# Surrogate-model predictions (not first-principles results)

formula; symmetry; method; hole mass [m_e]
triclinic SnZnRb2Cl6; P1; ML-r²SCAN+rVV10; 1.43